To the reader: each result here is what a machine-learned model estimates the named functional would give, not a calculation or measurement. Some random noise has been added.

Checked the estimated DFT (r2SCAN) dopant segregation energy (positive if the dopant prefers the semiconductor interior to every interface site) for interstitial lithium at the interface that Ge(111) forms with Gd$_{5}$Si$_{3}$ (remark: an idealized interface) and got -0.4 eV.
Using estimated DFT (r2SCAN), we find that the segregation energy per atom (most stable interface position minus a position inside the semiconductor) for the F_i defect at the plane of contact between ZrSi and Ge(110) (remark: an idealized interface) is -1.1 eV.
For an extra chromium atom between lattice sites at the interface of Be on Ge(110) (remark: an idealized interface), the estimated DFT (r2SCAN) interfacial segregation energy (energy at the preferred interface site, taking the semiconductor interior as zero) is -2.3 eV.
Checked the estimated DFT (r2SCAN) solute segregation energy (energy with the dopant at its preferred interface site less that with it in the semiconductor) for an extra lithium atom between lattice sites at the buried interface of CaGe-covered Ge(001) (remark: an idealized interface) and got -0.16 eV.
The entry for a single copper interstitial where HfOs meets Si(110) (remark: an idealized interface) records the estimated DFT (r2SCAN) segregation energy (final minus initial energy as the dopant leaves the semiconductor interior for the best interface site) as -1.82 eV.
For the interfacial segregation energy for beryllium at a site normally held by Si at the interface of Si(001) with an overlayer of Li (remark: an idealized interface), the estimated DFT (r2SCAN) value is -2.5 eV.
Entry for one ruthenium atom in an interstitial position at the interface between GdSi and SiGe(001) (remark: an idealized interface): estimated DFT (r2SCAN) minimum segregation energy (interface minus semiconductor interior, at the most favourable site) = about -3.74 eV.
The estimated DFT (r2SCAN) functional places the solute segregation energy (energy with the dopant at its preferred interface site less that with it in the semiconductor) for the VSi$_{2}$/Si(110) heterointerface hosting substitutional tellurium (remark: an idealized interface) at -2.1 eV.
Our estimated DFT (r2SCAN) estimate of the best-site segregation energy (interface minus semiconductor interior) for an interface between TaB$_{2}$ and Si(111) containing interstitial scandium (remark: an idealized interface) is -2.29 eV.
If you need the dopant segregation energy for the Cu/Si(111) interface with one lithium atom in an interstitial position (remark: an idealized interface), estimated DFT (r2SCAN) gives -0.22 eV.
Question: For the Sr$_{5}$Ge$_{3}$ (relaxed from COD 8101451)/SiGe(001) interface with interstitial platinum (remark: an idealized interface), what is the segregation energy in estimated DFT (r2SCAN)? Answer: -2.5 eV.
The short answer is that the estimated DFT (r2SCAN) interfacial dopant segregation energy for an interstitial copper atom located at the Si(001)/Ti$_{3}$Sb (relaxed from COD 1531827) boundary (remark: an idealized interface) is about -1.82 eV.
For the dopant segregation energy for a-Ga$_{2}$O$_{3}$ on Si$_{3}$Ge(001) with an extra copper atom between lattice sites at the interface (remark: an idealized interface; a learned potential made the glass), the estimated DFT (r2SCAN) value is -1.08 eV.
